Surrogate-model predictions

With ML-predicted HSE06, we obtain for Cu replacing a Hf atom paired with substitutional Lu on the Hf sublattice in polar orthorhombic HfO2 (remark: shallow levels aren't counted) a (+1/0) level measured from the valence band maximum of 0.6 eV. Calculations on a Hf atom occupying an Al site paired with Y on the Al site in alpha-Al2O3 with surrogate HSE06 (remark: shallow levels aren't counted) yield a 0/-1 ionization level above the VBM of 7.06 eV.